Formula	Symmetry	Functional	Result
Au5Ga3	Pbam	ML-r2SCAN	unscreened plasma frequency 5.54 eV
Ba2Be2Ag3Pt3Se4	Fmmm	ML-r2SCAN	unscreened plasma frequency 2.46 eV
VMoAs2	Pmc21	ML-r2SCAN	unscreened plasma frequency 1.45 eV
Ta2MnAl14Ni9	I41/amd	ML-r2SCAN	unscreened plasma frequency 2.72 eV
ZrFeB2	Pnma	ML-r2SCAN	unscreened plasma frequency 1.81 eV
Ni6ZnPd5	Cmmm	ML-r2SCAN	unscreened plasma frequency 5.43 eV
LiFeAs	P4/nmm	ML-r2SCAN	unscreened plasma frequency 0.77 eV
Re4PuTe8	R-3m	ML-r2SCAN+rVV10	unscreened plasma frequency 0.90 eV
AuP	P63/mmc	ML-r2SCAN, from the Fermi surface	mean plasma energy ħω_p 6.14 eV
MgZr4Au5	P4/mmm	ML-r2SCAN	unscreened plasma frequency 5.17 eV
Ca5Si2Ag2Au	I4/m	ML-r2SCAN	unscreened plasma frequency 2.43 eV
Al9TePPdN	Pmn21	ML-r2SCAN	unscreened plasma frequency 3.66 eV
NZn3	R-3m	ML-r2SCAN	unscreened plasma frequency 4.48 eV
SrMn2B4	I4/mmm	ML-r2SCAN	unscreened plasma frequency 2.25 eV
TiMn2Al2V3	C2	ML-r2SCAN	unscreened plasma frequency 2.21 eV
Fr3NaCd2F9	P-3m1	ML-r2SCAN	unscreened plasma frequency 0.67 eV
Ti2AuGa3	Imm2	ML-r2SCAN	unscreened plasma frequency 2.10 eV
Sr2La3Cu3Pd2Rh	Cmmm	ML-r2SCAN	unscreened plasma frequency 2.96 eV
La2FeGe2	Pbam	ML-r2SCAN	unscreened plasma frequency 1.27 eV
Mg5CuGa4	P4/mmm	ML-r2SCAN	unscreened plasma frequency 8.76 eV
Yb4Sc3Ge2S12	C2/m	ML-r2SCAN	unscreened plasma frequency 0.55 eV
Mn7Cr12Ga8Re	P-1	ML-r2SCAN	unscreened plasma frequency 1.95 eV
SbS2Se6	C2/m	ML-r2SCAN+rVV10	unscreened plasma frequency 1.74 eV
CaAg2Y	Cmcm	ML-r2SCAN	unscreened plasma frequency 3.77 eV
La3Pd4In2	C2/m	ML-r2SCAN	unscreened plasma frequency 3.22 eV
Hf14Nb7Ag3Sb7As	P4/mmm	ML-r2SCAN	unscreened plasma frequency 3.17 eV
Mg3Pd20P6	Fm-3m	ML-r2SCAN	unscreened plasma frequency 3.04 eV
Y4HfZnSbW	I4mm	ML-r2SCAN	unscreened plasma frequency 2.76 eV
Sr2Sn2SbP	P4mm	ML-r2SCAN+rVV10	unscreened plasma frequency 3.94 eV
Sc12MnSn4Ru6Rh3	R-3m	ML-r2SCAN	unscreened plasma frequency 2.56 eV
La5AlAg2	Pbam	ML-r2SCAN	unscreened plasma frequency 2.02 eV
Nb2GeSiN2	P-4m2	ML-r2SCAN	unscreened plasma frequency 2.74 eV